Estimated by a model fitted to DFT

Calculations on a single C interstitial with substitutional Ga on the Ge site as its nearest neighbour in alpha-quartz GeO2 with ML-predicted HSE06 (remark: shallow levels aren't counted) yield a transition level above valence band (0/-1) of 4.36 eV.

With estimated HSE06, we obtain for B on Ga's site next to S on As's site in zinc-blende GaAs [F-43m] a binding energy (attraction positive) for B_Ga(0) + S_As(+1) → B_Ga–S_As(+1) of -0.27 eV.

With surrogate HSE06, we obtain for one Sc atom in place of a host Si atom immediately neighbouring a single Co interstitial in 4H-SiC a defect-pair binding energy for Sc_Si(-1) + Co_i(0) → Sc_Si–Co_i(-1) of 0.58 eV.

With surrogate HSE06, we obtain for N in place of one O atom beside Cu on the In site in bixbyite In2O3 (remark: shallow levels aren't counted) a position of the +4/+3 level above the VBM of 0.46 eV.

Calculations on a nearest-neighbor pair of interstitial Na and a Sn atom occupying a C site in diamond with ML-HSE06 yield a Fermi-level-dependent binding energy at the conduction band's bottom of 0.46 eV.

Calculations on an interstitial Co atom and the N_i defect on neighbouring sites in monoclinic HfO2 [P21/c] with ML-predicted HSE06 (remark: shallow levels aren't counted) yield a transition level above valence band (-3/-4) of 5.58 eV.

Calculations on a complex of Mn at an In site and an extra, interstitial O atom in crystalline InGaZnO4, with Ga and Zn ordered in rows with ML-estimated HSE06 yield a pair binding energy for a Fermi level at the valence band's top of -0.06 eV.

With ML-predicted HSE06, we obtain for substitutional Mg on the Ga sublattice beside substitutional Ag on the Ga sublattice in wurtzite GaN [P63mc] a reaction energy gain for Ag_Ga(0) + Mg_Ga(-1) → Ag_Ga–Mg_Ga(-1) of 0.17 eV.

With ML-estimated r2SCAN, we obtain for the +1 state of B interstitial in HfSiO4 (zircon-type) a hopping barrier for long-range diffusion of 1.19 eV.

Calculations on Cl migration by the vacancy mechanism in CaF2 [Fm-3m] (fluorite-type, on F's site, paired with a vacancy of F, charge +3) with surrogate r2SCAN yield a migration barrier of 1.81 eV.

With estimated HSE06, we obtain for Ge at a site normally held by Ga paired with As on the O sublattice at nearest-neighbour distance in monoclinic Ga2O3 a stabilization energy of the pair in As_O(+1) + Ge_Ga(+1) → As_O–Ge_Ga(+2) of -0.28 eV.

Calculations on the Be_i defect and one C atom in place of a host Zr atom side by side in Hf0.5Zr0.5O2 in hafnia's polar orthorhombic form, with Hf and Zr in alternate (001) planes with estimated HSE06 yield a binding energy associated with C_Zr(-2) + Be_i(+2) → C_Zr–Be_i(0) of 3.01 eV.

Calculations on a complex of substitutional Mg on the Al sublattice and Sb replacing an Al atom in wurtzite AlN with ML-predicted HSE06 yield a pair binding energy (Mg_Al(-1) + Sb_Al(+2) → Mg_Al–Sb_Al(+1)) of 1.07 eV.

With ML-estimated HSE06, we obtain for substitutional Re on the Mo site directly beside Sn at a site normally held by Mo in bulk 2H-MoS2 a binding energy for Re_Mo(+1) + Sn_Mo(-2) → Re_Mo–Sn_Mo(-1) of 0.85 eV.

Calculations on a Zn_Si substitution next to interstitial O in β-Si3N4 [P63/m] with ML-HSE06 yield a reaction energy gain for Zn_Si(0) + O_i(0) → Zn_Si–O_i(0) of 0.91 eV.

With ML-estimated HSE06, we obtain for Zn on Zr's site next to a vacancy of Zr in m-ZrO2 (remark: shallow levels aren't counted) a E(-4/-6) − E_VBM of 2.55 eV.

Calculations on Ge in interstitial configuration, q = +2 in YF3 [Pnma] (orthorhombic) with ML-estimated r2SCAN yield a migration enthalpy of 1.52 eV.

Calculations on P on Ti's site next to a vacancy of Ti in anatase TiO2 with ML-HSE06 yield a binding energy of the complex formed via P_Ti(+1) + v_Ti(-4) → P_Ti–v_Ti(-3) of 0.91 eV.

With surrogate HSE06, we obtain for the 1NN complex of the S_Ge substitutional defect with the Ge_i defect in SiGe, ordered as zinc blende (the real alloy is random) a binding energy (positive if they attract) (between neutral defects) of 1.84 eV.

Calculations on the -1 state of Al-site P with an adjacent Al vacancy in α-Al2O3 with surrogate HSE06 yield a migration barrier of 2.85 eV.

With ML-estimated HSE06, we obtain for the Fe_Al-Sn_Al pair in zinc-blende AlAs [F-43m] a binding energy of the 0 complex of 0.4 eV.

Calculations on Al at a La site next to a Li atom at an interstitial site in hexagonal La2O3 [P-3m1] with surrogate HSE06 yield a complex binding energy with E_F at the conduction band's bottom of 0.4 eV.

Calculations on a complex of Cl occupying one P site and substitutional As on the In site at nearest-neighbour separation in zinc-blende InP with ML-HSE06 yield a stabilization energy of the pair in As_In(0) + Cl_P(+1) → As_In–Cl_P(+1) of 1.21 eV.

Calculations on a nearest-neighbor pair of a fluorine interstitial and a Cl_Te substitution in zinc-blende CdTe [F-43m] with ML-estimated HSE06 yield a complex binding energy with E_F at mid-gap of 0.67 eV.

Calculations on the first-neighbour pair formed by a single C atom replacing Se and C occupying one Se site in 2H-WSe2 with ML-estimated HSE06 (remark: shallow levels aren't counted) yield a -1/-2 charge-state transition energy above the VBM of 1.07 eV.

Calculations on the nearest-neighbour configuration of an interstitial F atom and the N-on-Ge substitution in diamond-cubic Ge [Fd-3m] with estimated HSE06 yield a complex binding energy, N_Ge(+1) + F_i(-1) → N_Ge–F_i(0) of 1.13 eV.

With ML-predicted r2SCAN, we obtain for mobile interstitial Si in the 0 charge state in ZnO (wurtzite) a rate-limiting migration barrier of 0.98 eV.

With ML-HSE06, we obtain for the first-neighbour pair formed by the Sc monovacancy and one Li atom in place of a host Sc atom in C-type Sc2O3 (remark: shallow levels aren't counted) an energy of the -2/-3 transition above the valence band top of 2.29 eV.

Calculations on interstitial Be paired with a single C interstitial at nearest-neighbour distance in silicon with ML-HSE06 yield a fixed-charge binding energy for Be_i(0) + C_i(0) → Be_i–C_i(0) of 2.11 eV.

Calculations on a complex of an arsenic atom occupying an oxygen site and magnesium substituting for silicon in α-quartz SiO2 with ML-HSE06 (remark: shallow levels aren't counted) yield a thermodynamic +3/+2 level above the valence band of 1.6 eV.

With ML-r2SCAN, we obtain for migration of interstitial Hf in Y2O3 [Ia-3] (bixbyite, charge +4) a rate-limiting migration barrier of 2.15 eV.

With surrogate HSE06, we obtain for Ta on the Ga sublattice as a nearest neighbour of substitutional Cd on the Ga site in zinc-blende GaSb a binding energy in the neutral charge state of 0.06 eV.